# ML estimates for real and hypothetical materials

## Ga(010) on Pt2Si(101) (ThH2 structure)
ML-r²SCAN+rVV10 results
remark: this method failed a lab check
work of separation: 2.5 J/m²

## Al(111) on ZnO(11−20) (wurtzite structure)
ML-r²SCAN+rVV10 results
remark: this method failed a lab check
work of separation: 1.5 J/m²

## Ta-ended TaB2(0001) (aluminium diboride structure)–Al3Sc(111) interface
ML-r²SCAN+rVV10 results
remark: this method failed a lab check
work of separation: 4.1 J/m²

## Ti-ended Ti2SC(0001) (211 MAX structure)–Zr(0001) interface
ML-r²SCAN+rVV10 results
remark: this method failed a lab check
work of separation: 3.9 J/m²

## TiO2(101) (rutile structure)–NiAl(110) interface
ML-r²SCAN+rVV10 results
remark: this method failed a lab check
work of separation: 1.2 J/m²

## MoN(10−10) (δ-MoN structure)–Bi(0001) interface
ML-r²SCAN+rVV10 results
remark: this method failed a lab check
work of separation: 0.6 J/m²

## Ti-ended Ti3SiC2(0001) (312 MAX structure)–CuPd(110) interface
ML-r²SCAN+rVV10 results
remark: this method failed a lab check
work of separation: 4.9 J/m²

## CoSi(001) (FeSi structure)–Ag(001) interface
ML-r²SCAN+rVV10 results
remark: this method failed a lab check
work of separation: 2.2 J/m²

## HfO2(111) (baddeleyite structure)–Zn(0001) interface
ML-r²SCAN+rVV10 results
remark: this method failed a lab check
work of separation: 0.6 J/m²

## LiGaO2(010) (β-NaFeO2 structure)–Ti(0001) interface
ML-r²SCAN+rVV10 results
remark: this method failed a lab check
work of separation: 3.2 J/m²

## Mg2SiO4(100) (olivine structure)–Ba(110) interface
ML-r²SCAN+rVV10 results
remark: this method failed a lab check
work of separation: 1.0 J/m²

## CeO2(110) (fluorite structure)–Mg(0001) interface
ML-r²SCAN+rVV10 results
remark: this method failed a lab check
work of separation: 2.0 J/m²

## LaScO3(001) (orthorhombic perovskite structure)–Ce(111) interface
ML-r²SCAN+rVV10 results
remark: this method failed a lab check
work of separation: 1.7 J/m²

## CaO(001) (rock salt structure)–AgMg(110) interface
ML-r²SCAN+rVV10 results
remark: this method failed a lab check
work of separation: 0.7 J/m²

## La-ended La2SiO5(010) (X1 oxyorthosilicate structure)–Ni(001) interface
ML-r²SCAN+rVV10 results
remark: this method failed a lab check
work of separation: 1.3 J/m²

## Nb(110) on IrSi(010) (MnP structure)
ML-r²SCAN+rVV10 results
remark: this method failed a lab check
work of separation: 4.6 J/m²

## CuZn(110) on C(110) (diamond structure)
ML-r²SCAN+rVV10 results
remark: this method failed a lab check
work of separation: 3.3 J/m²

## ZrN(001) (rock salt structure)–Au(111) interface
ML-r²SCAN+rVV10 results
remark: this method failed a lab check
work of separation: 2.4 J/m²

## HfSi2(111) (C49 structure)–Zr(0001) interface
ML-r²SCAN+rVV10 results
remark: this method failed a lab check
work of separation: 3.7 J/m²

## Cu(001) on CaCO3(10−14) (calcite structure)
ML-r²SCAN+rVV10 results
remark: this method failed a lab check
work of separation: 0.6 J/m²

## ZrO2(110) (polar orthorhombic hafnia structure)–CuAu(101) interface
ML-r²SCAN+rVV10 results
remark: this method failed a lab check
work of separation: 1.2 J/m²

## IrO2(110) (rutile structure)–Rh(111) interface
ML-r²SCAN+rVV10 results
remark: this method failed a lab check
work of separation: 2.6 J/m²

## IrO2(100) (rutile structure)–Pd(111) interface
ML-r²SCAN+rVV10 results
remark: this method failed a lab check
work of separation: 2.4 J/m²

## Sn-ended CaSnO3(010) (orthorhombic perovskite structure)–AgMg(110) interface
ML-r²SCAN+rVV10 results
remark: this method failed a lab check
work of separation: 1.9 J/m²

## TiSi2(001) (C49 structure)–Pd(111) interface
ML-r²SCAN+rVV10 results
remark: this method failed a lab check
work of separation: 4.6 J/m²

## Zr(0001) on ZrC(001) (rock salt structure)
ML-r²SCAN+rVV10 results
remark: this method failed a lab check
work of separation: 3.2 J/m²

## MgAl2O4(001) (spinel structure)–CuPd(110) interface
ML-r²SCAN+rVV10 results
remark: this method failed a lab check
work of separation: 0.9 J/m²

## BaF2(111) (fluorite structure)–Au(111) interface
ML-r²SCAN+rVV10 results
remark: this method failed a lab check
work of separation: 0.4 J/m²

## Al(111) on PtCoO2(11−20) (delafossite structure)
ML-r²SCAN+rVV10 results
remark: this method failed a lab check
work of separation: 3.1 J/m²

## Mo-ended SrMoO3(001) (cubic perovskite structure)–Mo(110) interface
ML-r²SCAN+rVV10 results
remark: this method failed a lab check
work of separation: 3.2 J/m²

## Al2O3(11−20) (corundum structure)–RuAl(110) interface
ML-r²SCAN+rVV10 results
remark: this method failed a lab check
work of separation: 1.6 J/m²

## Mg(0001) on MoO3(100) (molybdite structure)
ML-r²SCAN+rVV10 results
remark: this method failed a lab check
work of separation: 3.0 J/m²